compound  functional  remark  electron barrier [eV]
P63/mmc V2AlC(10-10) on R-3m MgCN2(01-12)  ML-r²SCAN+rVV10 with HSE06 band edges  this method failed a lab check  2.13
Ta2B(101)/Y2MoO6(100)  ML-r²SCAN+rVV10 with HSE06 band edges  this method failed a lab check  0.35
Tc(0001)/Ag2SO4(011)  ML-r²SCAN+rVV10 with HSE06 band edges  this method failed a lab check  0.87
MoSi2(001)/ScF3(100)  ML-r²SCAN+rVV10 with HSE06 band edges  this method failed a lab check  1.99
PaN(111)/CuSbS2(001)  ML-r²SCAN+rVV10 with HSE06 band edges  this method failed a lab check  0.69
Hf3Al3C5(0001)/Sr2TiO4(001)  ML-r²SCAN+rVV10 with HSE06 band edges  this method failed a lab check  -0.06
LaPd3(111)/BaMg2Sb2(0001)  ML-r²SCAN+rVV10 with HSE06 band edges  this method failed a lab check  0.48
Fd-3m YRh2(111) on Fm-3m PoO2(111)  ML-r²SCAN+rVV10 with HSE06 band edges  this method failed a lab check  -0.18
MgCu2(111)/Ge4As2Te7(0001)  ML-r²SCAN+rVV10 with HSE06 band edges  this method failed a lab check  0.02
Al(111)/CaGeN2(110)  ML-r²SCAN+rVV10 with HSE06 band edges  this method failed a lab check  1.76
Fm-3m Pt(111) on P-3m1 La2O3(0001)  ML-r²SCAN+rVV10 with HSE06 band edges  this method failed a lab check  3.13
HfH2(101)/monoclinic ZrO2(110)  ML-r²SCAN+rVV10 with HSE06 band edges  this method failed a lab check  0.95
RhTe(10-10)/CoCr2O4(100)  ML-r²SCAN+rVV10 with HSE06 band edges  this method failed a lab check  1.84
Mn3Ga(001)/Ba2SnO4(001)  ML-r²SCAN+rVV10 with HSE06 band edges  this method failed a lab check  0.60
Zr(10-10)/WS2(0001)  ML-r²SCAN+rVV10 with HSE06 band edges  this method failed a lab check  0.65
BaMoO3(110)/Li3Sb(110)  ML-r²SCAN+rVV10 with HSE06 band edges  this method failed a lab check  0.84